Estimated by a model fitted to DFT

Nb3Si2(110) [P4/mbm] grown on TiH2(101) [I4/mmm]
functional: estimated r²SCAN+rVV10
ideal work of separation (W_sep): 2.8 J m-2

MgTe(11-20) [P6_3mc] grown on SnO(001) [P4/nmm]
functional: estimated r²SCAN+rVV10
ideal work of separation (W_sep): 0.2 J m-2

P-3m1 SrZn2P2(0001) on I4/mmm Ba2HfS4(110)
functional: estimated r²SCAN+rVV10
ideal work of separation (W_sep): 0.5 J m-2

Hf3Si2(110) [P4/mbm] grown on ScAl3(110) [Pm-3m]
functional: estimated r²SCAN+rVV10
ideal work of separation (W_sep): 3.4 J m-2